Surrogate-model predictions

crystal, theory, remark, work per unit area to separate the interface into two free surfaces [J m-2]
Ir₂Si(001) grown on Pt₂Si(101), ML-predicted r²SCAN+rVV10, -, 3
Ti₂O(011̄1) grown on ZnIn₂Se₄(001), ML-predicted r²SCAN+rVV10, this method failed a lab check: work of separation, 2.2
Pm-3m LaMg(110) on P-62m TaN(10-10), ML-predicted r²SCAN+rVV10, -, 3.2
Fm-3m Na2S(111) on P4/nmm LaOF(101), ML-predicted r²SCAN+rVV10, -, 0.4